Estimates from a network trained on simulations.

With ML-r²SCAN, we obtain for Hf2Ti3C4 (hafnium titanium carbide) (No. 164) an interband ε2 (5 eV) of 9.6.